Surrogate-model predictions

1. polar orthorhombic HfO2, nearest-neighbor pair of a sodium atom at an interstitial site and substitutional selenium on the oxygen sublattice: ML-predicted HSE06 stabilization energy of the pair in Se_O(-2) + Na_i(-1) → Se_O–Na_i(-3) 0.58 eV
2. α-quartz SiO2, complex of a V_Si vacancy and a sodium atom at an interstitial site: surrogate HSE06 binding energy of the -1 complex 3.93 eV